Os3Ru on amorphous Al2O3 with 4.5 O/nm² between them by ML-r2SCAN (remark: a learned potential made the glass; this method failed a lab check) => effective work function 5.4 eV
crystalline Au3Sn on amorphous Al2O3 by ML-r2SCAN (remark: a learned potential made the glass; this method failed a lab check) => effective work function 4.8 eV
HfO2 with a Cd3Al metal gate by ML-r2SCAN (remark: a learned potential made the glass; this method failed a lab check) => effective work function 3.6 eV
ZrO2 with a crystalline HfV metal gate, interfacial oxygen 2 nm⁻² by ML-r2SCAN (remark: a learned potential made the glass; this method failed a lab check) => effective work function 3.5 eV
ZrO2 with a MgTa metal gate by ML-r2SCAN (remark: a learned potential made the glass; this method failed a lab check) => effective work function 3.5 eV
crystalline TaZrC2 on amorphous Al2O3 with 2 O/nm² between them by ML-r2SCAN (remark: a learned potential made the glass; this method failed a lab check) => effective work function 5.3 eV
HfSiO4 with a crystalline Au3Cu metal gate, interfacial oxygen 4.5 nm⁻² by ML-r2SCAN (remark: a learned potential made the glass; this method failed a lab check) => effective work function 6.4 eV
ZrO2 with a crystalline V3Zr metal gate, interfacial oxygen 4.5 nm⁻² by ML-r2SCAN (remark: a learned potential made the glass; this method failed a lab check) => effective work function 3.6 eV
ZrO2 with a Mg3Nb metal gate by ML-r2SCAN (remark: a learned potential made the glass; this method failed a lab check) => effective work function 3.5 eV
Al2O3 with a crystalline Mo3YN4 metal gate by ML-r2SCAN (remark: a learned potential made the glass; this method failed a lab check) => effective work function 3.5 eV
crystalline TaC on amorphous Al2O3 with 7 O/nm² between them by ML-r2SCAN (remark: a learned potential made the glass; this method failed a lab check) => effective work function 4.4 eV
ZrO2 with a crystalline Ru3VN4 metal gate, interfacial oxygen 4.5 nm⁻² by ML-r2SCAN (remark: a learned potential made the glass; this method failed a lab check) => effective work function 5.0 eV